ML estimates

With ML-r²SCAN with hybrid band edges, we obtain for a Mg0.7Sc0.3O1.15/silicon gate stack (remark: a learned potential made the glass; this method failed a lab check) a ΔE_c (insulator minus the semiconductor) of 1.62 eV.